Estimates from a network trained on simulations for known or invented materials (not calculations):

## glassy SiO₂–Ta₂O₅–SrO (69 mol% SiO₂, 19 mol% Ta₂O₅, 11.9 mol% SrO)
ML-r²SCAN results
remark: a learned potential made the glass
per-atom formation energy: -2.98 eV/atom

## NbI₂Br₂ (Immm, No. 71), (011) facet
ML-r2SCAN+rVV10 results
E_surf: 0.15 J/m²

## Ge/Si₀.₇₈₁₂₅Ge₀.₂₁₈₇₅ interface, strained to Ge (110)
ML-HSE06 with spin–orbit coupling results
remark: this method failed a lab check
valence-band edge of Ge above that of Si₀.₇₈₁₂₅Ge₀.₂₁₈₇₅: 0.46 eV

## sodium indate (Pna2₁, No. 33), (100) facet
ML-RPBE results
DFT (RPBE) adsorption energy for H*: -0.60 eV

## amorphous Sb85Sc15 oxide
ML-r²SCAN results
remark: a learned potential made the glass
per-atom formation energy: -1.99 eV/atom

## InSb₆IrRu (Pmmm, No. 47), Ru–Ir antisite pair, charge: 0
ML-r²SCAN results
defect formation energy E_form of a closely spaced antisite pair: 0.61 eV

## SrMgCo₂Sb₈ (P1̄, No. 2)
ML-r2SCAN+rVV10 results
bulk modulus B_0: 57 GPa

## monoclinic TiS₃(001) deposited on orthorhombic YScO₃(001)
ML-r2SCAN+rVV10 results
remark: this method failed a lab check
ideal work of separation: 0.46 J/m²